Estimates, from a fitted model

TiB₁₂ has an ML-estimated Debye temperature Θ_D of 1020 kelvin.
Mg0.93Zn2.022Ga0.0432Bi0.0048O3 has an ML-estimated energy gap of 4.0 electron-volts.
K2Ba(SO3)2 has an ML-estimated energy gap of 6.2 electron-volts.
YAlCu₂Te₄ has an ML-estimated bulk modulus B of 50 GPa.
IrTe₃O₈ (Ia3̄) has an ML-estimated average volume per atom of 14.1 Å³.
NiNa₁₈Ge₆Se₂₂ has an ML-estimated enthalpy of formation of -1.0 eV/atom.
B₃NbO₇ has an ML-estimated average volume per atom of 9.8 Å³.
Al₀.₈Co₆.₀₂Ni₀.₃W₀.₈₈ has an ML-estimated C12 of 137 GPa.